Machine-learning estimates (not simulated directly)

Cu2CdSnS4 (space group I-42m), Mg on Cd's site, in the growth that favours it most
functional: ML-r²SCAN with HSE06 band edges
remark: further charges may be stable
formation energy for E_F in the middle of the band gap: 0.1 eV